| Compound | Symmetry | Method | Result |
|---|---|---|---|
| monoclinic B₃As₂Sb | Cc, #9 | ML-HSE06 | estimated Eg (direct) 2.0 eV |
| AlₓGa₁₋ₓN (x = 0.75)/ZnO heterojunction, coherently strained to (0001)-oriented GaN | - | ML-HSE06 + SOC | estimated band gap of ZnO 2.5 eV |
| tetragonal La₄Er₆Zn₂₉Cu₈Ir₂ | I4̄2m, #121 | ML-r²SCAN | αs (opaque sample) 35 % |
| trigonal Ca₃ZnO₄ | P3̄m1, #164 | ML-HSE06 | estimated Eg (direct) 4.5 eV |